ML estimates for materials that may not exist (not simulated directly)

Task: estimate the ML-r2SCAN result for LiSr₂OsN₄ (lithium strontium osmium nitride) in P2₁/m.
Answer: shear modulus 41.1 GPa

Q: What does ML-r2SCAN+rVV10 give for K2NaIn4AgSe8 in P4/mcc?
A: The formation energy is -0.91 eV/atom.